KGdCdS3 [Cmcm, No. 63]; ML-r²SCAN+U; modulus of rigidity 15.8 GPa
Mo4Rh9Pt7 [Pm, No. 6]; ML-r2SCAN meta-GGA; modulus of rigidity 120 GPa